Estimates, from a fitted model

ML-estimated band gap [eV]
Sn0.99SeSi0.01 0.89
Ba0.84Fe1.16C2O6 (space group R-3) 3.30
Ag1 I2 Se1 1.52
TiS1.7Se0.3 (space group P63/mmc) 0.45
InHg4As3.42Br2.58 1.61
KRb5Te3 (space group P42/mnm) 2.66
Cd1 Ge4 Li2 Se9 2.13
BiSe0.85S0.15I 1.31